Estimated by a model fitted to DFT

Within estimated r2SCAN+rVV10, cubic SrHg (111) on a hexagonal BeO (0001)A substrate (remark: this method failed a lab check: work of separation) is found to have an interface separation energy of 1.6 J/m^2.
Im-3m Li(110) on Pm-3m Ba3SnO(110) was studied in estimated r2SCAN+rVV10, where its interface separation energy equals 0.7 J/m^2.
rhombohedral LiPb (11-20) on a rock-salt LiF (100) substrate was studied in estimated r2SCAN+rVV10 (remark: this method failed a lab check: work of separation), where its interface separation energy equals 0.4 J/m^2.
Within estimated r2SCAN+rVV10, hexagonal LaCu2 (10-11) on a cubic Xe (111) substrate (remark: this method failed a lab check: work of separation) is found to have an interface separation energy of 0.2 J/m^2.
Within estimated r2SCAN+rVV10, Fm-3m Au(111) on Fm-3m Rh2P(111) is found to have an interface separation energy of 2.3 J/m^2.
P4/mbm Hf3Ge2(111) on Fm-3m Pt(100) was studied in estimated r2SCAN+rVV10, where its interface separation energy equals 5.6 J/m^2.
Within estimated r2SCAN+rVV10, Cmcm V2B3(111) on Imm2 SrSi6N8(010) (remark: this method failed a lab check: work of separation) is found to have an interface separation energy of 1.8 J/m^2.
orthorhombic ZrGe2 (010) on a cubic Si (110) substrate was studied in estimated r2SCAN+rVV10 (remark: this method failed a lab check: work of separation), where its interface separation energy equals 2.6 J/m^2.
Within estimated r2SCAN+rVV10, face-centered cubic Ag (100) on a rhombohedral Sb2Te3 (0001) substrate (remark: this method failed a lab check: work of separation) is found to have an interface separation energy of 0.9 J/m^2.
Na(110) on Sc-ended ScB2(11−21) (aluminium diboride structure) was studied in estimated r2SCAN+rVV10 (remark: this method has passed no lab check, and failed one on pairs that react), where its work of interfacial separation per unit area equals 0.8 J/m^2.
I41md TaP(101) on P63/mmc Hf(0001) was studied in estimated r2SCAN+rVV10, where its interface separation energy equals 4.2 J/m^2.
Within estimated r2SCAN+rVV10, monoclinic Ni3Sn4 (100) on an orthorhombic Na3AgO2 (110) substrate (remark: this method failed a lab check: work of separation) is found to have an interface separation energy of 1.2 J/m^2.
Within estimated r2SCAN+rVV10, R-3m Ti8C5(0001) on P21 Te2O5(001) (remark: this method failed a lab check: work of separation) is found to have an interface separation energy of 4.2 J/m^2.
Within estimated r2SCAN+rVV10, Fd-3m La2Zr2O7(110) on I-42d ZnSiAs2(110) is found to have an interface separation energy of 0.9 J/m^2.
R-3m RbDyO2(0001) on P-3m1 La2O3(01-11) was studied in estimated r2SCAN+rVV10, where its interface separation energy equals 0.2 J/m^2.
P42/mnm SnO2(100) on R-3m GaGeTe(0001) was studied in estimated r2SCAN+rVV10, where its interface separation energy equals 0.3 J/m^2.
L12 HfIr3 (100) on a cubic Laves phase ZrW2 (110) substrate was studied in estimated r2SCAN+rVV10, where its interface separation energy equals 6.4 J/m^2.
Within estimated r2SCAN+rVV10, tetragonal Ni3P (110) on a cubic ZnSe2 (110) substrate (remark: this method failed a lab check: work of separation) is found to have an interface separation energy of 1.4 J/m^2.
Within estimated r2SCAN+rVV10, orthorhombic BaI2 (001) on a TiO2 (101) (P42/mnm) substrate is found to have an interface separation energy of 0.6 J/m^2.
hexagonal TaB2 (0001) on a hexagonal Mg (10-10) substrate was studied in estimated r2SCAN+rVV10, where its interface separation energy equals 3.3 J/m^2.
orthorhombic Ru5Si3 (110) on a fcc Pd (110) substrate was studied in estimated r2SCAN+rVV10, where its interface separation energy equals 4.6 J/m^2.
rhombohedral GeTe (11-20) on a tetragonal Cu2ZnSiTe4 (110) substrate was studied in estimated r2SCAN+rVV10, where its interface separation energy equals 0.6 J/m^2.
cubic Fe (110) on a trigonal BaMg2Sb2 (0001) substrate was studied in estimated r2SCAN+rVV10 (remark: this method failed a lab check: work of separation), where its interface separation energy equals 1.8 J/m^2.
Within estimated r2SCAN+rVV10, cubic CdS (110) on a tetragonal SnF4 (001) substrate is found to have an interface separation energy of 0.2 J/m^2.